Properties predicted by machine learning for materials that may not exist (not first-principles results):

| crystal | symmetry | case | theory | remark | result |
|---|---|---|---|---|---|
| a-Si0.41Al0.33Ta0.26O1.152N0.542 | - | - | ML-r2SCAN | a learned potential made the glass | energy of formation (E_form) -2.30 eV per atom |
| fcc Pd | - | antimony dissolved at low concentration | ML-r2SCAN | - | heat of solution with respect to the pure elemental solute -1.73 eV |
| Au6 Ga1 Sn1 | P-6m2 | - | ML-r2SCAN | - | plasma frequency 6.18 eV |
| β-AlGaO3/β-Al0.5In0.25Ga1.25O3 heterojunction on a (001) β-AlIn0.25Ga0.75O3 substrate | - | - | an ML model of a dielectric-dependent hybrid+SOC | this method failed a lab check | valence band offset Ev(first layer) − Ev(second layer) -0.18 eV |
| F4 Nb3 O14 Rb2 W3 | P1 | - | ML-HSE06 | - | estimated energy gap 0.35 eV |
| Sr7Sm16PoTe16Se16 | P2 | (10-1) surface | ML-r2SCAN | - | surface energy per unit area 0.46 J m⁻² |
| Cr2RuB2 | Cmcm | - | ML-r2SCAN | - | bulk modulus K 232 GPa |
| Hf(0001) on top of Ti5Si3(10−10) (Mn5Si3 structure) | - | - | ML-r²SCAN+rVV10 | this method failed a lab check | interface separation energy 3.99 J m⁻² |
| ScSbO3 | Pna21 | (011) surface | ML-r2SCAN | - | surface energy per unit area 0.76 J m⁻² |
| AlGaSb (Al fraction 0.9375)/AlSb heterojunction on a (001) GaSb substrate | - | - | ML-HSE06+SOC | this method failed a lab check | conduction band offset Ec(second layer) − Ec(first layer) 0.00 eV |
| Be1 Ca1 O4 Zn2(110) surface | I4_1 | - | ML-r2SCAN | - | ionisation energy 5.26 eV |
| Co1 F6 Tl1 | P-1 | at 300 K | ML-r²SCAN+U+rVV10 | - | isotopically pure κph 2.63 W m-1 K-1 |
| Pd1 Sn2 Yb1(151) surface | Cmcm | - | ML-r2SCAN | - | vacuum work function 3.98 eV |
| tetragonal HfO2(001) on a tetragonal SnO2(101) substrate | - | - | ML-r²SCAN+rVV10 with HSE06 band edges | - | valence band offset Ev(film) − Ev(substrate) -0.32 eV |
| La1 O4 Sb1 | P2_1/c | - | ML-r2SCAN | - | modulus of rigidity 52 GPa |
| Al5 Ba2 Rh5 Sb2 Ta6 | Pmm2 | - | ML-r2SCAN | - | modulus of rigidity 50 GPa |
| Al4 Au6 Ca1 | P-6m2 | - | ML-r2SCAN | - | estimated energy gap 0.00 eV |
| Mn80Mo5B15 metallic glass | - | - | ML-r2SCAN | a learned potential made the glass | density ρ 6.37 g/cm^3 |
| Cl6 Ga2 Th1 | P2_1/c | - | ML-r²SCAN+rVV10 | - | effective hole mass 2.62 m_0 |
| CaYCu6 | Pmm2 | - | ML-r2SCAN | - | plasma frequency 4.65 eV |
| HfIr6InB | F-43m | - | ML-r2SCAN | - | formation energy from the elements -0.50 eV per atom |
| a-Ge24As6Te41Se29 | - | - | ML-r²SCAN+rVV10 | a learned potential made the glass | Young's modulus (Y) 18.1 GPa |
| C13H9BF2N2S | Cc | - | ML-DD-r²SCANH | - | estimated energy gap 3.46 eV |
| Be3 Cu1 O10 Si3 | C2/m | - | ML-r2SCAN | without LO-TO splitting | highest optical phonon frequency at Γ 1172 cm⁻¹ |
| a-Ge25Si19Te56 | - | - | ML-r2SCAN | a learned potential made the glass | static dielectric constant ε0 17.7 |
| Co66Fe19Hf15 metallic glass | - | - | ML-r2SCAN | a learned potential made the glass; the modulus is about 15% above a fully relaxed glass's | Young's modulus (Y) 150 GPa |
| amorphous 65.9SiO2-17.6Al2O3-16.5HfO2 (mol%) | - | - | ML-r²SCAN+rVV10 | a learned potential made the glass | formation energy relative to the pure elements -3.11 eV per atom |
| BaZn3Sn3 | R-3m | - | ML-r2SCAN | - | estimated energy gap 0.00 eV |
| Be1 Fe15 Pd44 | P4/m | - | ML-r2SCAN | - | modulus of rigidity 65 GPa |
| a-Hf0.78In0.22O1.216N0.45 | - | - | ML-r2SCAN | a learned potential made the glass | static dielectric constant ε0 21.9 |
| ErVO4 | I41/amd | - | ML-r2SCAN | - | static relative permittivity 11.4 |
| a-As46Sb22Se32 | - | - | ML-r2SCAN | a learned potential made the glass | static dielectric constant ε0 20.6 |